Surrogate-model predictions

| crystal | symmetry | case | theory | result |
|---|---|---|---|---|
| rutile GeO2 | P42/mnm | Li on Ge's site next to Sc on Ge's site | ML-HSE06 | binding energy when E_F lies at the conduction band's bottom -1.14 eV |
| 4H-SiC | - | single C vacancy next to Zn on the C sublattice | surrogate HSE06 | fixed-charge binding energy (q = +1) 2.56 eV |
| wurtzite ZnO | P63mc | nearest-neighbour configuration of one Ge atom in place of a host Zn atom and Ag at a site normally held by Zn | ML-estimated HSE06 | complex binding energy with E_F at the conduction band's bottom 0.91 eV |
| monoclinic HfO2 | - | nearest-neighbor pair of an extra, interstitial O atom and a Lu atom occupying a Hf site | ML-predicted HSE06 | reaction energy gain for Lu_Hf(-1) + O_i(0) → Lu_Hf–O_i(-1) 0.3 eV |
| In0.5Ga0.5As, with In and Ga in alternate (001) planes (the real alloy is mostly random) | - | Mg_In-As_i pair | ML-HSE06 | binding energy (attraction positive) for Mg_In(-1) + As_i(+1) → Mg_In–As_i(0) 0.74 eV |
| diamond cubic Si | Fd-3m | interstitial Na beside a Mn_i interstitial | ML-predicted HSE06 | energy lowering upon pairing, Mn_i(0) + Na_i(+1) → Mn_i–Na_i(+1) 0.26 eV |
| cubic Y2O3 | Ia-3 | Ni_i defect immediately neighbouring a single Sc atom replacing Y | surrogate HSE06 | binding energy at E_F = mid-gap 0.29 eV |
| β-Si3N4 | - | Cr_i defect adjacent to a single O atom replacing N | ML-predicted HSE06 | pair binding energy at total charge +2 -0.52 eV |